- (Be,P)Ox-inserted amorphous SiO₂/HfO₂ (inserted cations: 50% Be, 50% P): ML-r²SCAN (remark: a learned potential made the glass; this method failed a lab check; the HfO2 is largely crystalline) ΔVth -0.133 V
- (Sr,Ce)Ox-inserted amorphous SiO₂/HfO₂ (inserted cations: 75% Sr, 25% Ce): ML-r²SCAN (remark: a learned potential made the glass; this method failed a lab check; the HfO2 is largely crystalline) ΔVth -0.912 V
- amorphous SiO2/HfO2 with an oxide layer of 75% C and 25% P: ML-r²SCAN (remark: a learned potential made the glass; this method failed a lab check; the HfO2 is largely crystalline) ΔVth -0.629 V
- (Lu,Po)Ox-inserted amorphous SiO₂/HfO₂ (inserted cations: 75% Lu, 25% Po): ML-r²SCAN (remark: a learned potential made the glass; this method failed a lab check; the HfO2 is largely crystalline) ΔVth -0.614 V
- amorphous SiO2/HfO2 with an oxide layer of 50% Ag and 50% Te: ML-r²SCAN (remark: a learned potential made the glass; this method failed a lab check; the HfO2 is largely crystalline) ΔVth -0.912 V
- (La,Zr)Ox-inserted amorphous SiO₂/HfO₂ (inserted cations: 75% La, 25% Zr): ML-r²SCAN (remark: a learned potential made the glass; this method failed a lab check; the HfO2 is largely crystalline) ΔVth -0.522 V
- amorphous SiO2/HfO2 with an oxide layer of 75% P and 25% Ce: ML-r²SCAN (remark: a learned potential made the glass; this method failed a lab check; the HfO2 is largely crystalline) ΔVth -0.635 V
- (Cs,Dy)Ox-inserted amorphous SiO₂/HfO₂ (inserted cations: 75% Cs, 25% Dy): ML-r²SCAN (remark: a learned potential made the glass; this method failed a lab check; the HfO2 is largely crystalline) ΔVth -1.769 V
- amorphous SiO2/HfO2 with an oxide layer of 75% Th and 25% Ca: ML-r²SCAN (remark: a learned potential made the glass; this method failed a lab check; the HfO2 is largely crystalline) ΔVth -0.536 V
- (Mo,Ge)Ox-inserted amorphous SiO₂/HfO₂ (inserted cations: 75% Mo, 25% Ge): ML-r²SCAN (remark: a learned potential made the glass; this method failed a lab check; the HfO2 is largely crystalline) ΔVth -0.200 V
- (Zr,Nd)Ox-inserted amorphous SiO₂/HfO₂ (inserted cations: 75% Zr, 25% Nd): ML-r²SCAN (remark: a learned potential made the glass; this method failed a lab check; the HfO2 is largely crystalline) ΔVth -0.225 V
- amorphous SiO2/HfO2 with an oxide layer of 75% Ra and 25% W: ML-r²SCAN (remark: a learned potential made the glass; this method failed a lab check; the HfO2 is largely crystalline) ΔVth -1.007 V
- amorphous SiO2/HfO2 with an oxide layer of 75% B and 25% Yb: ML-r²SCAN (remark: a learned potential made the glass; this method failed a lab check; the HfO2 is largely crystalline) ΔVth -0.160 V
- (V,Lu)Ox-inserted amorphous SiO₂/HfO₂ (inserted cations: 50% V, 50% Lu): ML-r²SCAN (remark: a learned potential made the glass; this method failed a lab check; the HfO2 is largely crystalline) ΔVth -0.120 V
- (Mg,W)Ox-inserted amorphous SiO₂/HfO₂ (inserted cations: 50% Mg, 50% W): ML-r²SCAN (remark: a learned potential made the glass; this method failed a lab check; the HfO2 is largely crystalline) ΔVth -0.200 V
- amorphous SiO2/HfO2 with an oxide layer of Tb: ML-r²SCAN (remark: a learned potential made the glass; this method failed a lab check; the HfO2 is largely crystalline) ΔVth -0.410 V
- (Mo,Lu)Ox-inserted amorphous SiO₂/HfO₂ (inserted cations: 75% Mo, 25% Lu): ML-r²SCAN (remark: a learned potential made the glass; this method failed a lab check; the HfO2 is largely crystalline) ΔVth -0.166 V
- (Tl,W)Ox-inserted amorphous SiO₂/HfO₂ (inserted cations: 75% Tl, 25% W): ML-r²SCAN (remark: a learned potential made the glass; this method failed a lab check; the HfO2 is largely crystalline) ΔVth -0.984 V
- (In,Sc)Ox-inserted amorphous SiO₂/HfO₂ (inserted cations: 75% In, 25% Sc): ML-r²SCAN (remark: a learned potential made the glass; this method failed a lab check; the HfO2 is largely crystalline) ΔVth -0.135 V
- (Mg,Tm)Ox-inserted amorphous SiO₂/HfO₂ (inserted cations: 50% Mg, 50% Tm): ML-r²SCAN (remark: a learned potential made the glass; this method failed a lab check; the HfO2 is largely crystalline) ΔVth -0.286 V
- (Nd,W)Ox-inserted amorphous SiO₂/HfO₂ (inserted cations: 75% Nd, 25% W): ML-r²SCAN (remark: a learned potential made the glass; this method failed a lab check; the HfO2 is largely crystalline) ΔVth -0.427 V
- (P,Al)Ox-inserted amorphous SiO₂/HfO₂ (inserted cations: 75% P, 25% Al): ML-r²SCAN (remark: a learned potential made the glass; this method failed a lab check; the HfO2 is largely crystalline) ΔVth -0.281 V
- a-SiO₂/(B,Sc)Ox/a-HfO₂ (interlayer with B:Sc = 50:50 and 10.9×10¹⁴ cations cm⁻²): ML-r²SCAN (remark: a learned potential made the glass; this method failed a lab check; the HfO2 is largely crystalline) ΔVth -0.173 V
- (Ag,Ti)Ox-inserted amorphous SiO₂/HfO₂ (inserted cations: 50% Ag, 50% Ti): ML-r²SCAN (remark: a learned potential made the glass; this method failed a lab check; the HfO2 is largely crystalline) ΔVth -0.639 V
- amorphous SiO2/HfO2 with an oxide layer of 75% Ca and 25% Ta: ML-r²SCAN (remark: a learned potential made the glass; this method failed a lab check; the HfO2 is largely crystalline) ΔVth -0.703 V
- (Dy,Ho)Ox-inserted amorphous SiO₂/HfO₂ (inserted cations: 75% Dy, 25% Ho): ML-r²SCAN (remark: a learned potential made the glass; this method failed a lab check; the HfO2 is largely crystalline) ΔVth -0.374 V
- amorphous SiO2/HfO2 with an oxide layer of 50% Lu and 50% Zr, at 3.6×10¹⁴ cations/cm²: ML-r²SCAN (remark: a learned potential made the glass; this method failed a lab check; the HfO2 is largely crystalline) ΔVth -0.143 V
- a-SiO₂/(Be,Y)Ox/a-HfO₂ (interlayer with Be:Y = 50:50 and 3.6×10¹⁴ cations cm⁻²): ML-r²SCAN (remark: a learned potential made the glass; this method failed a lab check; the HfO2 is largely crystalline) ΔVth -0.192 V
- (In,Tm)Ox-inserted amorphous SiO₂/HfO₂ (inserted cations: 50% In, 50% Tm): ML-r²SCAN (remark: a learned potential made the glass; this method failed a lab check; the HfO2 is largely crystalline) ΔVth -0.167 V
- amorphous SiO₂/HfO₂ with a dipole layer of In oxide (10.9×10¹⁴ cations/cm²): ML-r²SCAN (remark: a learned potential made the glass; this method failed a lab check; the HfO2 is largely crystalline) ΔVth -0.168 V
- amorphous SiO2/HfO2 with an oxide layer of 75% Ho and 25% Po: ML-r²SCAN (remark: a learned potential made the glass; this method failed a lab check; the HfO2 is largely crystalline) ΔVth -0.663 V
- (La,Zr)Ox-inserted amorphous SiO₂/HfO₂ (inserted cations: 50% La, 50% Zr): ML-r²SCAN (remark: a learned potential made the glass; this method failed a lab check; the HfO2 is largely crystalline) ΔVth -0.400 V